Crystal  Symmetry  System  Method  Remark  Result
Co (0001) coating on RuO₂ (101)  -  -  ML-r2SCAN+rVV10  this method failed a lab check  work of separation 2.8 J/m2
Zn2Br3F13  P-1  (1-11) surface  ML-DFT (r2SCAN)  -  E_vac − E_VBM 8.3 eV
ordered Ge₀.₅Si₀.₅S₂  I-4  substitutional As on the S site  an ML model of the study of a defect (r2SCAN, against HSE06's band edges)  further charges may be stable  E_form (mid-gap Fermi level, growth conditions favoring the defect) 1.4 eV
Ta4Ag3Sb4AuS20  Amm2  -  ML-DFT (r2SCAN)  -  B0 27 GPa
Zn3In9Co16  P-4m2  -  ML-DFT (r2SCAN)  -  shear modulus G 51 GPa
SnCd₂Se₃  P3m1  temperature: 300  ML-r2SCAN+rVV10  -  r2SCAN-BTE orientationally averaged lattice thermal conductivity at 300 K in the isotopically pure limit 1.5 W/m-K
LaGa0.25In0.75O3/KNbO3 on K0.5Na0.5NbO3(001)  -  -  an ML model of a dielectric-dependent hybrid+SOC  this method failed a lab check  conduction-band offset (second layer minus the first layer) -2.3 eV
BiIn₃S₄  Cc  -  ML-r2SCAN+rVV10  -  B0 40 GPa
ZnIn2O4  Fd-3m  carriers: holes  ML-HSE06 with spin-orbit coupling where it matters, averaged at 300 K, over all directions  -  direction-averaged hole mass from HSE06 2.8 m₀
film of HfSiO₄ (101) on BaSnO₃ (110)  -  -  ML-r2SCAN+rVV10  this method failed a lab check  work of separation 1.7 J/m2
SiO₂-TiO₂ glass (molar ratio 87:13)  -  -  an ML model of a learned potential  -  density 2.3 g/cm^3
ScTaO₄  I-4m2  -  ML-DFT (r2SCAN)  -  static dielectric constant ε0 28